A fitted model's guesses for real and hypothetical materials (not calculations):

Task: estimate the ML-r2SCAN+rVV10 shifted to the HSE06 gap result for CsPSe2S [P-1, No. 2].
Answer: c-axis refractive index at 589 nm 2.34

Task: estimate the ML-r2SCAN+rVV10 shifted to the HSE06 gap result for K5NaO2Te [P4/mmm, No. 123].
Answer: c-axis refractive index at 589 nm 1.90

Q: What does ML-r2SCAN shifted to the HSE06 gap give for Cs3LuSb2O6 [P321, No. 150]?
A: The c-axis refractive index at 589 nm is 1.88.

Task: estimate the ML-r2SCAN+rVV10 shifted to the HSE06 gap result for C6H7ClO3 [P212121, No. 19].
Answer: c-axis refractive index at 589 nm 1.70

Q: What does ML-r2SCAN+U shifted to the HSE06 gap give for Sr3Mn5Cd6WO22 [P-1, No. 2]?
A: The c-axis refractive index at 589 nm is 2.68.

Q: What does ML-r2SCAN shifted to the HSE06 gap+SOC give for CaSO4·2H2O [C2/c]?
A: The c-axis refractive index at 589 nm is 1.56.

Task: estimate the ML-r2SCAN+U shifted to the HSE06 gap result for V4ClO4F7 [P-1, No. 2].
Answer: c-axis refractive index at 589 nm 2.10

Task: estimate the ML-r2SCAN+U shifted to the HSE06 gap result for Sr4CoSnO8 [Cmmm].
Answer: c-axis refractive index at 589 nm 2.33

Task: estimate the ML-r2SCAN+U shifted to the HSE06 gap result for CH2CoO3 [R-3, No. 148].
Answer: c-axis refractive index at 589 nm 1.63

Task: estimate the ML-r2SCAN shifted to the HSE06 gap result for CaIH [R3m].
Answer: c-axis refractive index at 589 nm 2.11

Q: What does ML-r2SCAN+U shifted to the HSE06 gap give for Ba4SrMo3O12 [Immm, No. 71]?
A: The c-axis refractive index at 589 nm is 2.27.

Task: estimate the ML-r2SCAN shifted to the HSE06 gap result for Pb5O8 [C2/m, No. 12].
Answer: c-axis refractive index at 589 nm 2.62

Q: What does ML-r2SCAN+U shifted to the HSE06 gap give for Sr2MnAlS5 [Ima2, No. 46]?
A: The c-axis refractive index at 589 nm is 2.41.

Task: estimate the ML-r2SCAN shifted to the HSE06 gap result for CsBa2PuO5 [Immm].
Answer: c-axis refractive index at 589 nm 2.00

Task: estimate the ML-r2SCAN shifted to the HSE06 gap+SOC result for PbThS3 [R-3].
Answer: c-axis refractive index at 589 nm 3.04

Task: estimate the ML-r2SCAN shifted to the HSE06 gap result for LaMg3N3 [Pc, No. 7].
Answer: c-axis refractive index at 589 nm 2.63